README: all listed values are machine-learned estimates of what the stated method would give and should not be cited as calculations or measurements. Some random noise has been added.

In the ML-r2SCAN+rVV10 description of the Rh(111)/Ti-ended Ti3SiC2(0001) interface after the addition of H at an areal density of 1.8 nm^-2 (remark: this method has passed no lab check, and failed one on pairs that react), the relaxed film-substrate work of separation is about 5.6 J m-2.
At the ML-HSE level, the total binding energy (fully separated minus clustered, neutral charge states throughout) for the Sb2SeV complex in diamond cubic Si is about 5.7 eV.
Here the film-substrate work of separation (including relaxation, with the impurity remaining on the surface where it is more stable) for W2B(101) coated with AgMg(110), with an amount of N equivalent to 1/2 ML at the boundary (remark: this method has passed no lab check, and failed one on pairs that react) is given by ML-r2SCAN+rVV10 as 2.1 J m-2.
We consider the F_i defect placed at the Pt5Ga3-on-SiGe(110) interface (remark: an idealized interface), for which the ML-r²SCAN dopant segregation energy is about -0.4 eV.
The ML-HSE number for the binding energy E_b (energy released on pairing) for neutral defects of a vacancy of W next to interstitial Cu in 2H-WSe2 (P63/mmc) is 2.08 eV.
At the ML-HSE level, the interstitial trapping energy (energy before capture minus energy after, neutral charge states throughout) for diamond-cubic Ge (Fd-3m) containing the B_i defect attached to a vacancy with two In on neighbouring lattice sites is about 4.11 eV.
